Estimates, from a fitted model

For each compound: ML-estimated formation energy [eV atom⁻¹]; ML-estimated Debye characteristic temperature [K]; ML-estimated average atomic volume [Å³]; ML-estimated bulk modulus [GPa]; ML-estimated modulus of elasticity [GPa]
RuO(ClO4) | -0.34 250 14.9 19 36.1
V2S5 | -0.83 330 18.3 41 62
SnCu2 | -0.05 290 15.4 100 109
Cs2ZrO3 (cesium metazirconate) | -2.76 230 22 48 54
Hf0.5Zr0.5Co (space group Pm-3m) | -0.46 330 15.9 150 155
W3Rb2O10 | -2.27 290 15.2 69 95
Sm2SSe2 | -2.26 250 25 72 87
Sr2H3F | -1.49 380 15.2 45 72
BiH3 (space group R-3) | 0.28 140 16.5 12 17.5
KSe | -1.10 190 35 18 22.5
PdCl4 | -0.41 170 24 16 20.5
TmBr3 (thulium tribromide) | -2.16 140 34 17 23.1
AuAgNa2Cl6 (space group I4/mmm, no. 139) | -1.07 150 25 19 17.7
GaRbI4O12 | -0.77 220 16.0 28 43.7
Si5Se6O22 | -1.83 430 12.7 42 88
Ti2WO6 | -2.83 600 10.7 230 264
Rb4CaPt6 | -0.32 150 26 54 53
Ru2Yb | -0.26 230 17.3 170 127
Al1.85Ga0.15Se3 | -1.13 260 25 43 55
HfBr1.45Zn1.55 | -0.92 220 21 53 73
PrOH | -2.39 380 14.5 100 129
Mn7I (space group I4/mmm, no. 139) | -0.12 310 15.7 72 109
ZnH2I2O | -0.91 150 23 14 18.6
Sm2CuH6WO10 | -2.00 380 10.3 76 92